Rough figures, taken from calculations and perturbed at random.

According to approximate DFT-r2SCAN, the activation energy of diffusion for migration of the Ga_Cu–V_Cu pair in cubic Cu (Fm-3m, fcc) equals about 1.29 eV.
The activation energy of diffusion for Ta migration by the vacancy mechanism in Mo (Im-3m, bcc, on Mo's site, paired with a vacancy of Mo), according to approximate DFT-r2SCAN, is 5.0 eV.
Note that the approximate DFT-r2SCAN activation energy of diffusion for vacancy-mediated vanadium diffusion on the titanium sublattice in hexagonal Ti (P63/mmc, hcp) (remark: The search reached its limit of time before it had tried every likely hop, so a lower path is likelier than usual) is 2.97 eV.
The table lists the approximate DFT-r2SCAN activation energy of diffusion for Pd migration by the vacancy mechanism in W (Im-3m, bcc, on W's site, paired with a vacancy of W) as about 5.3 eV.
Approximate DFT-r2SCAN | Cu migration by the vacancy mechanism in Au (Fm-3m, fcc, on Au's site, paired with a vacancy of Au) | activation energy of diffusion | 0.9 eV
The table lists the approximate DFT-r2SCAN activation energy of diffusion for migration of the Cr_Ag–V_Ag pair in cubic Ag (Fm-3m, fcc) as 2.13 eV.
Entry for migration of the Sn_Au–V_Au pair in cubic Au (Fm-3m, fcc): approximate DFT-r2SCAN activation energy of diffusion = 0.83 eV.
Going by approximate DFT-r2SCAN, the activation energy of diffusion for migration of the Pd_Nb–V_Nb pair in cubic Nb (Im-3m, bcc) should be about 4.19 eV.
For migration of the Ta_Ru–V_Ru pair in hexagonal Ru (P63/mmc, hcp), the activation energy of diffusion at the approximate DFT-r2SCAN level of theory is about 5.5 eV.
Next is Mn migration by the vacancy mechanism in Cu (Fm-3m, fcc, on Cu's site, paired with a vacancy of Cu), where approximate DFT-r2SCAN puts the activation energy of diffusion at 1.77 eV.
Modelling vacancy-mediated vanadium diffusion on the aluminum sublattice in cubic Al (Fm-3m, fcc) with approximate DFT-r2SCAN, one finds that the activation energy of diffusion is 2.32 eV.
With exchange and correlation described by approximate DFT-r2SCAN, the activation energy of diffusion for migration of the Ta_Rh–V_Rh pair in cubic Rh (Fm-3m, fcc) is about 3.18 eV.
What does approximate DFT-r2SCAN give for the activation energy of diffusion of migration of the Ga_Ir–V_Ir pair in cubic Ir (Fm-3m, fcc)? about 3.48 eV.
Approximate DFT-r2SCAN | Zr migration by the vacancy mechanism in Ag (Fm-3m, fcc, on Ag's site, paired with a vacancy of Ag) | activation energy of diffusion | 1.25 eV
Within approximate DFT-r2SCAN, the activation energy of diffusion for migration of the Ag_Mo–V_Mo pair in cubic Mo (Im-3m, bcc) comes to about 4.4 eV.
In approximate DFT-r2SCAN, the activation energy of diffusion associated with migration of the Si_Rh–V_Rh pair in cubic Rh (Fm-3m, fcc) is 3.1 eV.
For Al migration by the vacancy mechanism in Ag (Fm-3m, fcc, on Ag's site, paired with a vacancy of Ag), approximate DFT-r2SCAN gives the activation energy of diffusion as 1.03 eV.
Here the activation energy of diffusion for Mg migration by the vacancy mechanism in Co (P63/mmc, hcp, on Co's site, paired with a vacancy of Co) is given by approximate DFT-r2SCAN as about 2.3 eV.
